Estimates for ideal, clean interfaces

[ML-predicted r2SCAN+rVV10] P63/mcm Y5Si3(0001) on Fm-3m Pt(111): interface separation energy = 3.95 J/m^2
[ML-predicted r2SCAN+rVV10] MnAl(001) on a BaNbO3(100) substrate: interface separation energy = 3.05 J/m^2
[ML-predicted r2SCAN+rVV10] Sc5Ge3(0001) on a SrF2(111) substrate (remark: this method failed a lab check: work of separation): interface separation energy = 0.83 J/m^2
[ML-predicted r2SCAN+rVV10] Ibam Ti6Ge5(010) on Cmcm Pd3Te2(010): interface separation energy = 2.65 J/m^2
[ML-predicted r2SCAN+rVV10] hexagonal YSi2(11-20) on a NiSi2(111) substrate: interface separation energy = 1.5 J/m^2
[ML-predicted r2SCAN+rVV10] SiC2N4(110) on a NaCl(110) substrate: interface separation energy = 0.43 J/m^2
[ML-predicted r2SCAN+rVV10] P63/mmc CuAlO2(10-10) on I-42m Cu2CdGeSe4(001): interface separation energy = 0.41 J/m^2
[ML-predicted r2SCAN+rVV10] I-43m Pd16S7(110) on I41/amd Mo2N(001): interface separation energy = 2.91 J/m^2
[ML-predicted r2SCAN+rVV10] R-3m LiPb(11-20) on Pm-3m SmRh(111): interface separation energy = 1.91 J/m^2
[ML-predicted r2SCAN+rVV10] Fm-3m Cu(111) on R-3m SrCN2(01-12) (remark: this method failed a lab check: work of separation): interface separation energy = 0.85 J/m^2
[ML-predicted r2SCAN+rVV10] TaO2(110) on a Mo3Te4(10-11) substrate: interface separation energy = 1.11 J/m^2
[ML-predicted r2SCAN+rVV10] Pbam Ru5Si3(110) on I4/mmm TiAl3(001): interface separation energy = 4.74 J/m^2
[ML-predicted r2SCAN+rVV10] Ti9Se2(100) on a ZrTe2(0001) substrate: interface separation energy = 1.83 J/m^2
[ML-predicted r2SCAN+rVV10] Rh(111) on a ThRh3(110) substrate: interface separation energy = 4.24 J/m^2
[ML-predicted r2SCAN+rVV10] AlInP2(112) [zincblende (110)] on a SnO2(100) substrate: interface separation energy = 1.34 J/m^2
[ML-predicted r2SCAN+rVV10] P4/mmm NbIr(100) on Pnnm Ti2Se(100): interface separation energy = 4.33 J/m^2